Surrogate-model predictions (not simulated directly).

ML-r²SCAN gives V12Co2Re5NiIr10 (space group Cm) an estimated VBM–CBM gap of 0.00 eV. ML-r²SCAN predicts that Y4Ga9PdPt (space group Fm-3m, #225) has an estimated VBM–CBM gap of 0.00 eV. ML-r²SCAN with HSE06 band edges predicts that an ErBi/Si(110) Schottky junction, with Bi segregated at the interface (remark: this method failed a lab check; 4f levels left out) has a φ_Bn of 0.40 eV. ML-HSE06 on a learned potential's paths gives migration of the Rh interstitial in SnRh (space group C2/m, #12) (path: the easiest) a migration barrier of 1.05 eV. ML-HSE06 predicts that SrUCl6 (space group R-3) has an estimated VBM–CBM gap of 3.23 eV. ML-r²SCAN+rVV10 with HSE06 band edges gives Ti3Se4(10-10) on ZnSiN2(010) (remark: this method failed a lab check) a φ_Bn of 2.05 eV. ML-r²SCAN+rVV10 predicts that a-Ta0.81Sr0.19O2.21 (remark: a learned potential made the glass) has a formation energy per atom of -3.12 eV per atom. ML-r²SCAN predicts that the (100) Ti2MnPd surface (space group P4/mmm, #123) has a WF of 3.75 eV.